Approximate values from a learned model for materials that may not exist (not first-principles results).

| formula | symmetry | method | estimated band gap [eV] |
|---|---|---|---|
| Pb5AgSb | Pmma | ML-DFT (r2SCAN) | 0.00 |
| magnesium manganese sulfide Mg3MnS4 | P-43m | ML-DFT (r2SCAN) | 3.16 |